Properties predicted by machine learning for possibly hypothetical materials (not calculations)

compound & symmetry & theory & remark & r2SCAN gap with the coupling [eV] \\
\hline
Ag2 Te3 Th1 & C2/m & ML-r2SCAN + spin-orbit coupling & - & 1.2 \\
Ag1 Br6 La1 Rb2 & C2/m & ML-r2SCAN + spin-orbit coupling & - & 3.6 \\
Gd1 Na1 O12 P4 & P21/c & ML-r2SCAN + spin-orbit coupling & - & 5.0 \\
Ag2 As4 Mg1 Tm2 Zn1 & I212121 & ML-r2SCAN + spin-orbit coupling & 4f levels left out & 0.4 \\
Ag3 Cr3 O25 Se6 Sr6 & Pnma & ML-r2SCAN + spin-orbit coupling & - & 2.1 \\
AuAlF6 & C2/m & ML-r2SCAN + spin-orbit coupling & - & 2.0 \\
In7 Mg1 P9 & C2221 & ML-r2SCAN + spin-orbit coupling & - & 0.9 \\
Cl27 Cs9 In7 Mg1 Sn3 & P1 & ML-r2SCAN + spin-orbit coupling & - & 0.9 \\
Bi3 In1 Se8 Sn2 & C2/m & ML-r2SCAN + spin-orbit coupling & - & 0.1 \\
Ca4Sb2SiSe11 & Cmc21 & ML-r2SCAN + spin-orbit coupling & - & 1.3 \\
calcium scandium oxide (CaSc2O4) & P4122 & ML-r2SCAN + spin-orbit coupling & - & 4.5 \\
Ac3 F24 In1 Sb4 & I-4m2 & ML-r2SCAN + spin-orbit coupling & - & 5.0 \\
La3O3(AsO4) & C2/m & ML-r2SCAN + spin-orbit coupling & - & 4.1 \\
Mg2 Mo3 O8 & C2/c & ML-r2SCAN + spin-orbit coupling & - & 1.3 \\
Cl10 O1 U4 V2 & P-1 & ML-r2SCAN + spin-orbit coupling & - & 0.7 \\
AgRhS2 & P21 & ML-r2SCAN + spin-orbit coupling & - & 0.5 \\